Crystal, Space group, Theory, Valence-band hole effective mass [m₀]
Sr4Nb2O9, P63/m, ML-DFT-r2SCAN, 7.7
ZnF4, P21/c, ML-r²SCAN+U+rVV10, 4.6
BaGd2GeSb6WO24, P1, ML-DFT-r2SCAN, 8.0
Ba3Gd2Ho3GaNi9O21, R3c, ML-DFT-r2SCAN, 2.40
Rb2ScGaMo4O16, P1, ML-r²SCAN+rVV10, 14.2
Ca5Y8Ni4O21, I4/m, ML-r²SCAN+U, 2.72
Cu14Hg3Si7Se24, P1, ML-DFT-r2SCAN, 1.09
Mg14CoGeO16, P4/mmm, ML-r²SCAN+U, 3.4
C7H9CuO9S, P-1, ML-r²SCAN+rVV10, 9.7
Y5V2O12, P-1, ML-DFT-r2SCAN, 10.0
BaCaFe2As2F2, P21/m, ML-DFT-r2SCAN, 1.09
KZr(HAsO4)(AsO4), P2/c, ML-DFT-r2SCAN, 11.1
Fr3Cs3Zr2Te3C3, C2/c, ML-r²SCAN+rVV10, 2.10
Ge4C7, P21/c, ML-HSE06 with spin–orbit coupling, 0.48
Ca2ZrSiO6, P42/mcm, ML-DFT-r2SCAN, 1.72
FePOF7, R3, ML-r²SCAN+U+rVV10, 30.6
MgZnIn4O8, R3m, ML-DFT-r2SCAN, 4.0
C6H5BKS3, P-1, ML-r²SCAN+rVV10, 6.3
Hf2Tl6Cu2Sn3O14, P-1, ML-DFT-r2SCAN, 3.7
V3ClF11, P1, ML-r²SCAN+U+rVV10, 17.4
SrFe(CO3)2, P-1, ML-DFT-r2SCAN, 21.6
Tl3Cr3SiS8, R-3m, ML-DFT-r2SCAN, 0.70
CaSb(BF4)F6, P21/c, ML-DFT-r2SCAN, 39
K3La2NpS6, C2/m, ML-DFT-r2SCAN, 12.5